Machine-learning estimates for known or invented materials (not first-principles results):

Calculations on ZnHg2Ge4Pt (Pmm2, orthorhombic) with ML-r2SCAN yield a plasma frequency of 4.3 eV. With ML-r2SCAN, we obtain for RaFe2Al9 (P6/mmm) a plasma frequency of 2.5 eV. With ML-r2SCAN, we obtain for Ti2Rh3Al (Immm) a plasma frequency of 3.0 eV. With ML-r2SCAN, we obtain for LaIrAl2 (R-3m, rhombohedral) a plasma frequency of 4.1 eV. With ML-r2SCAN, we obtain for Nb7Cu6B8 (P6/m, hexagonal) a plasma frequency of 2.5 eV. With ML-r2SCAN, from the Fermi surface, we obtain for Mg2AgB3 (P-3m1, trigonal) an average plasma frequency of 5.0 eV. With ML-r2SCAN, we obtain for Mo4PdInN2 (P2/m, monoclinic) a plasma frequency of 3.7 eV. With ML-r2SCAN, we obtain for Sr8Au2In (C2/m, monoclinic) a plasma frequency of 1.9 eV. Calculations on Gd3Y4InCu8 (P63/mmc, hexagonal) with ML-r2SCAN yield a plasma frequency of 2.7 eV. With ML-r2SCAN, we obtain for Rh3IrPt4 (C2/m, monoclinic) a plasma frequency of 6.9 eV. Calculations on TePt8 (I4/mmm, tetragonal) with ML-r2SCAN, from the Fermi surface yield an average plasma frequency of 5.0 eV. Calculations on Ni3MoPdRh3 (Pm, monoclinic) with ML-r2SCAN yield a plasma frequency of 3.4 eV. Calculations on Ta4GeP (P4/mcc, tetragonal) with ML-r2SCAN yield a plasma frequency of 3.6 eV. With ML-r2SCAN, we obtain for ScRh6Ge3Sb (P-6m2, hexagonal) a plasma frequency of 3.1 eV. With ML-r2SCAN, we obtain for CrTi3Se6 (R-3, rhombohedral) a plasma frequency of 1.8 eV. With ML-r2SCAN, we obtain for Mg14V12CdNiSn4 (P-6m2, hexagonal) a plasma frequency of 1.8 eV. With ML-r2SCAN, we obtain for Ba2Rh2Al (Immm, orthorhombic) a Drude plasma frequency calculated with r2SCAN of 3.6 eV. Calculations on Sc2NiSi3 (P21/m) with ML-r2SCAN yield a plasma frequency of 3.1 eV. With ML-r2SCAN, we obtain for Ac3PSe2 (Immm, orthorhombic) a Drude plasma frequency calculated with r2SCAN of 4.4 eV. Calculations on Ba2Ir (P-62m, hexagonal) with ML-r2SCAN yield a plasma frequency of 2.1 eV. Calculations on SrLa2Mg9Si2Mo5 (P-3m1, trigonal) with ML-r2SCAN yield a plasma frequency of 2.7 eV. With ML-r2SCAN, we obtain for ordered Mg0.25Zn0.75Ag (Im-3m, cubic) a plasma frequency of 8.8 eV. Calculations on Ti3MgN (Pm, monoclinic) with ML-r2SCAN yield a plasma frequency of 2.3 eV. With ML-r2SCAN, we obtain for La7Y7Hf2Zr2Ru4 (C2/m, monoclinic) a plasma frequency of 2.0 eV.